A fitted model's guesses for real and hypothetical materials:

ML-r2SCAN with hybrid band edges run on GaN/a-Hf0.6Ca0.4O1.6 interface (remark: a learned potential made the glass; this method failed a lab check) finished: ΔEc (Hf0.6Ca0.4O1.6 relative to GaN) = 1.88 eV
ML-r²SCAN run on monoclinic intermetallic La8PdAg2 (space group C2/m, #12) finished: shear modulus of elasticity = 13.1 GPa